Values estimated by a neural network for known or invented materials (not first-principles results).

Task: estimate the ML-r2SCAN result for Zr2GeAs in Cmcm.
Answer: Drude plasma frequency 3.51 eV

Q: What does ML-r2SCAN give for MgTiAlAs2S2 in Fd-3m?
A: The Drude plasma frequency is 2.40 eV.

Task: estimate the ML-r²SCAN+rVV10, from the Fermi surface result for Na3CaRu4O12 (sodium calcium ruthenium oxide) in Pm.
Answer: average plasma frequency 1.97 eV

Task: estimate the ML-r2SCAN result for the Ti-Ni-Pd compound Ti8Ni3Pd in P4/mmm.
Answer: Drude plasma frequency 3.73 eV

Q: What does ML-r2SCAN give for the Sc-Pt-Ga-Sn compound ScPtGaSn in Cmc2_1?
A: The Drude plasma frequency is 3.61 eV.

Task: estimate the ML-r2SCAN result for W2Fe9Ga3 in P-3m1.
Answer: Drude plasma frequency 2.95 eV

Q: What does ML-r2SCAN give for the Ti-Ta-Ir compound Ti2TaIr in Ama2?
A: The Drude plasma frequency is 3.48 eV.

Q: What does ML-r2SCAN give for Sr7Ca3 in C2/m?
A: The Drude plasma frequency is 2.13 eV.